{"formula": "elemental selenium", "sg": "No. 166", "case": "dilute Mn impurity", "xc": "ML-r2SCAN+rVV10", "heat of solution from its element [eV]": -1.52}
{"formula": "In (101) deposited on LaOBr (001)", "xc": "ML-r2SCAN+rVV10 with HSE06 band edges", "electron barrier [eV]": 1.23}
{"formula": "AgAsSe", "sg": "No. 62", "xc": "ML-r2SCAN+rVV10", "formation energy [eV/atom]": -0.04}
{"formula": "monolayer α-In2Se3 (tetrahedral In down) on Al(110)", "xc": "ML-r2SCAN+rVV10", "unrelaxed work of separation [J/m²]": 0.71}
{"formula": "PtCrSbO6", "sg": "P42nm", "xc": "ML-r2SCAN+U", "mean electron effective mass [m_e]": 0.94}
{"formula": "Ag2SnSbS4", "sg": "I41/a", "xc": "ML-r²SCAN", "estimated band gap [eV]": 0.00}
{"formula": "Pd3Bi2Sb2", "sg": "C2/m", "xc": "ML-r²SCAN", "bulk modulus [GPa]": 78}
{"formula": "BaS2Zn", "sg": "No. 63", "xc": "ML-r²SCAN", "remark": "without LO-TO splitting", "highest zone-center phonon frequency [cm-1]": 348}